Estimates, from a fitted model

Columns: ML-estimated electron affinity [electronvolts]; ML-estimated modulus of rigidity [GPa]; ML-estimated energy of formation [eV/at.]; ML-estimated volume modulus [GPa]; ML-estimated hardness [GPa]
B₂H₃Br₉ = 2.56 3.6 -0.60 6.7 0.76
Cs₃HgCl₅ = 2.57 4.7 -1.81 12.1 0.47
MgNi2O3 = 1.53 100 -1.87 176 7.3
Cs₂AgBi₀.₀₈Sb₀.₉₂Br₆ = 3.87 9 -1.23 22.9 0.78
SnS₀.₀₅O₁.₉₅ = 6.04 100 -1.96 204 11
ZnPdS₂ = 4.60 27 -0.65 71 2.6
CH₆NPtBr₃ = 3.84 6.3 -0.39 13.3 1.1
Xe₀.₈₅N₀.₁₅ = 2.67 3.4 0.04 7.2 0.67
In₀.₈Ag₀.₈Sn₀.₂Se₂ = 4.72 15 -0.45 39.6 1.4
CsK₃InBrCl₆ = 2.14 7.6 -1.99 14.7 0.55
CH₅As₂FeBr₃ = 3.80 7.6 -0.32 15.4 1.5
Al₀.₀₅Ga₀.₉₅As = 4.28 46 -0.42 74 6.6
BaCu₂SiS₄ = 2.59 30 -1.12 70 3.9
Ba₂SnP₂ = 2.41 23 -1.01 40.0 2.8
BaCs2SnSe4 = 2.54 9 -1.39 17.9 1.1
CuH₂Ag₂S₂N₂F = 3.61 11 -0.19 28.1 1.4